Estimates, from a fitted model

Columns: ML-estimated mean atomic volume [Å³/atom]; ML-estimated Debye temperature [K]; ML-estimated enthalpy of formation ΔH_f [eV/at.]; ML-estimated polycrystalline shear modulus [GPa]
TlKC4O4 is 14.87, 235, -0.9, 12.5
AlV3Pb3O12 (aluminum vanadium lead oxide) is 14.30, 297, -2.2, 30.1
GdAg3Se3O12 is 14.44, 227, -1.1, 15.8
BaK2Se2O8 is 15.97, 296, -1.8, 20.8
BaCs2S2 is 37.9, 153, -1.7, 9.9
LaBiSCl4 is 26.7, 196, -1.8, 15.7
MnCo2OTe4 is 20.5, 222, -0.47, 29.2
As3Os2 is 16.49, 384, -0.23, 112
ZrC3Br2NO6F is 18.44, 219, -1.5, 9.6
Mg3Al9Fe0.92Mn0.08Si5 is 16.65, 482, -0.14, 46.3
Fe2PBrF2O3 is 15.22, 304, -2.1, 21.5
Zn7Fe6O14 (zinc iron oxide) is 10.77, 451, -1.7, 53
BaLa2BeO4.98S0.02 is 14.15, 398, -3.4, 61
C4H10Br3OTi is 13.03, 205, -0.45, 5.00
Pd2GeP4O14 is 12.95, 395, -2.0, 30.9
Cs2LiH6N3 is 13.81, 235, -0.38, 10.6